These calculated values have been blurred a little, so none is exact

formula; symmetry; case; method; remark; result
4H-SiC; -; Cl atom occupying a C site beside Al in place of one Si atom; approximate HSE06; -; transition level above valence band (0/-1) 3.83 eV
polar orthorhombic HfO2; -; C on O's site next to C on O's site; approximate HSE06; a level of C_O–C_O may be missing; thermodynamic charge transition level (+1/0) from the valence band 2.96 eV
wurtzite AlN; -; Ge on Al's site next to a vacancy of N; approximate HSE06; -; +2/+1 thermodynamic level (from VBM) 2.89 eV
HfZrO4; Pc; nearest-neighbor pair of Ta on the Hf site and Al substituting for Zr, an ordered alloy; approximate HSE06; -; (0/-1) level measured from the valence band maximum 5.04 eV
alpha-quartz SiO2; P3221; substitutional Zr on the Si sublattice beside Ga at a Si site; approximate HSE06; the host may rearrange around Ga_Si–Zr_Si(+1); transition level above valence band (+1/0) 0.51 eV
α-Al2O3; R-3c; Zn occupying one Al site directly beside an empty O lattice site; approximate HSE06; at or just beyond a band edge in HSE06; -1/-2 charge-state transition energy above the VBM 8.47 eV